These calculated values have been blurred a little, so none is exact

We ran approximate HSE06 hybrid DFT on Sr on Hf's site next to Zr on Hf's site in monoclinic HfO2 [P21/c] (remark: the host may rearrange around Sr_Hf–Zr_Hf(+1); the host may rearrange around Sr_Hf(+1)) and found that its binding energy (positive if they attract) (Sr_Hf(+1) + Zr_Hf(0) → Sr_Hf–Zr_Hf(+1)) is -0.63 eV.